- Sc2GeSe in #141: ML-r2SCAN+rVV10 ħω_p 2.17 eV
- RhCu3Pt4 in #139: ML-r2SCAN ħω_p 4.72 eV
- Mn2NiSe5 in #40: ML-r2SCAN+rVV10 ħω_p 2.02 eV
- Cu4SrP2 in #136: ML-r2SCAN ħω_p 3.16 eV
- InZn2Au2Ca in #164: ML-r2SCAN ħω_p 6.38 eV
- Ga9Au2Sc3 in #71: ML-r2SCAN ħω_p 3.78 eV
- Pd2Bi5 in C2/c: ML-r2SCAN+rVV10 ħω_p 3.84 eV
- TlNi6Y12 in #204: ML-r2SCAN ħω_p 1.59 eV
- Os4Zn2Ti3Sc3 in #139: ML-r2SCAN ħω_p 3.07 eV
- Pd18Bi2Ni3V in #123: ML-r2SCAN ħω_p 2.76 eV
- Pr4AlSi3 in Pmm2: ML-r2SCAN ħω_p 2.83 eV
- Sn2Pd3Sc in #164: ML-r2SCAN ħω_p 4.57 eV
- Zr2SnO2 in I4/mmm: ML-r2SCAN ħω_p 4.34 eV
- Ti2SnCa2 in #12: ML-r2SCAN ħω_p 1.35 eV
- CdRhTi2 in #65: ML-r2SCAN ħω_p 3.91 eV
- Mn2In2Sn in Pm-3m: ML-r2SCAN ħω_p 4.18 eV
- RuNb2B2 in #128: ML-r2SCAN ħω_p 3.24 eV
- MgInGa4Ni3Ru in P63/mmc: ML-r2SCAN ħω_p 4.56 eV
- Ni14AgV in P4/mmm: ML-r2SCAN ħω_p 3.66 eV
- PtRuZr5YBa in #123: ML-r2SCAN ħω_p 3.02 eV
- Ga3Ru2InY3 in #6: ML-r2SCAN ħω_p 3.09 eV
- InPdLu in #189: ML-r2SCAN, from the Fermi surface average plasma frequency 4.06 eV
- Sn2ZnZr8 in #12: ML-r2SCAN ħω_p 2.15 eV
- CdLa2As4 in #119: ML-r2SCAN ħω_p 4.31 eV